Machine-learning estimates, not calculations

cubic TiNiSn(100)/cubic SrTiO3(100) interface by ML-predicted r2SCAN+rVV10 => ideal work of separation (W_sep) 1.7 J/m²
P4/mmm BaNb4O6(001) on P4/mmm MnPt(001) by ML-predicted r2SCAN+rVV10 => ideal work of separation (W_sep) 2.6 J/m²
Fm-3m Cu(100) on P212121 BaGeO3(001) by ML-predicted r2SCAN+rVV10 (remark: this method failed a lab check: work of separation) => ideal work of separation (W_sep) 0.8 J/m²
orthorhombic Ru4Si3(001)/monoclinic Cu2SiSe3(010) interface by ML-predicted r2SCAN+rVV10 (remark: this method failed a lab check: work of separation) => ideal work of separation (W_sep) 2.4 J/m²
cubic Ge(110)/perovskite KMgH3(110) interface by ML-predicted r2SCAN+rVV10 => ideal work of separation (W_sep) 1.3 J/m²
tetragonal TiGa3(112)/cubic Ir(110) interface by ML-predicted r2SCAN+rVV10 => ideal work of separation (W_sep) 4.7 J/m²
monoclinic Nb2Se(100)/trigonal CdAs2O6(10-11) interface by ML-predicted r2SCAN+rVV10 (remark: this method failed a lab check: work of separation) => ideal work of separation (W_sep) 2.3 J/m²
Pnma SnSe(100) on R-3m Ca2PI(10-14) by ML-predicted r2SCAN+rVV10 => ideal work of separation (W_sep) 0.7 J/m²
cubic ScSb(100)/cubic TaC(100) interface by ML-predicted r2SCAN+rVV10 => ideal work of separation (W_sep) 1 J/m²
P63/mmc Ti2GaN(0001) on Pm-3m MgPd(111) by ML-predicted r2SCAN+rVV10 => ideal work of separation (W_sep) 3.6 J/m²
Ru(0001) on HfSi(111) (FeB structure) by ML-predicted r2SCAN+rVV10 (remark: this method has passed no lab check, and failed one on pairs that react) => separation work 4.3 J/m²
Pnma GeSe(100) on C2/c CaGa4O7(20-1) by ML-predicted r2SCAN+rVV10 => ideal work of separation (W_sep) 1 J/m²